Estimates only: a machine-learned model predicted what each named method would give, and no value below is a calculation or measurement. Some random noise has been added.

For the Ru interstitial immediately neighbouring a single Nb interstitial in ZnTe (F-43m), the ML-HSE06 binding energy (neutral pair relative to its separate neutral parts, positive if bound) is about 2.2 eV.
The entry for an interstitial S atom bound to a vacancy with four P on neighbouring lattice sites in Ge (Fd-3m) records the ML-HSE06 interstitial detachment energy (cost of moving the added interstitial far from the cluster, all species neutral) as 1.8 eV.
Question: For the NiAl(110)/N-ended TaN(11-21) (ε-TaN structure) stack with C impurities at 1.0e15 cm⁻² between the layers (remark: not checked against measurements), what is the relaxed separation work (lower of the values for leaving the impurity on the film or on the substrate) in ML-r2SCAN? Answer: 1.9 J/m².
What does ML-HSE06 give for the total vacancy-dopant binding energy of a vacancy with two C and two As on neighbouring lattice sites in silicon (remark: all defects neutral)? about 4.84 eV.
The value we adopt for the ML-r2SCAN relaxed work of separation (impurity left on the energetically preferred surface) of rutile-type TiO2(101) coated with Rh(111), with 8.0e14 atoms/cm² of Mn at the boundary (remark: not checked against measurements) is 1.3 J/m².
Based on ML-r2SCAN, the film-substrate work of separation (including relaxation, with the impurity remaining on the surface where it is more stable) for the Cd(0001)/ReB2(10-10) (rhenium diboride structure) boundary decorated with H at 1/2 monolayer coverage (remark: not checked against measurements) is estimated at 1.2 J/m².
In the case of the first-neighbour pair formed by Sb occupying one Al site and one Hf atom in place of a host Al atom in θ-Al2O3, the pair binding energy (neutral charge states, negative if unbound) from ML-HSE06 is 0.83 eV.
For wurtzite BeO containing N on the O sublattice and a single Co interstitial as nearest neighbours, the ML-HSE06 pair dissociation energy (energy needed to split the neutral pair into isolated neutral defects) is 7.1 eV.
Estimated neutral-pair binding energy for the Cd vacancy immediately neighbouring one Ta atom in place of a host Cd atom in zinc-blende CdTe (ML-HSE06): 2.0 eV.
Question: For substitutional Si on the Mo site in the first coordination shell of one Ru atom in place of a host Mo atom in monolayer MoS2, what is the neutral-pair binding energy in ML-HSE06? Answer: about 1.32 eV.
When one P atom in place of a host Ge atom at the interface between Ru and Ge(110) (remark: an idealized interface) is treated with ML-r2SCAN, the best-site segregation energy (interface minus semiconductor interior) is -1.8 eV.
The entry for a layer of Cu(111) on a substrate of Al2O3(11-20) (corundum structure) with Al at an areal density of 8.4 nm^-2 sandwiched between them (remark: not checked against measurements) records the ML-r2SCAN interfacial work of separation (both surfaces relaxed, impurity retained by the one that binds it more strongly) as 1.04 J/m².
The predicted solute segregation energy (energy with the dopant at its preferred interface site less that with it in the semiconductor) for P substituting for Si at the interface of WB on Si(110) (remark: an idealized interface), using ML-r2SCAN, is -0.46 eV.
For an interface holding C at 0.55 monolayer coverage between Ag(001) and Ti2N(101) (anti-rutile structure) (remark: not checked against measurements), the relaxed work of separation (impurity left on the energetically preferred surface) expected from ML-r2SCAN is 1.5 J/m2.
In ML-HSE06, the pair stabilization energy (energy saved by combining two neutral defects into a neutral complex) associated with a defect pair in α-quartz SiO2 with a single Cr interstitial next to B on the Si sublattice is 6.9 eV.
For reference, the ML-HSE06 defect binding energy (pair and separate parts all uncharged, positive means bound) for N on the Mo sublattice with Mg at a site normally held by Te as its nearest neighbour in monolayer MoTe2 is 2.7 eV.
For the relaxed separation work (lower of the values for leaving the impurity on the film or on the substrate) for the Pt(111)/β-YF3-type YF3(010) interface after the addition of 1.8e14 B atoms per square centimetre (remark: this method failed a lab check: a work of adhesion's change between two substrates), the ML-r2SCAN+rVV10 value is 0.4 J/m2.
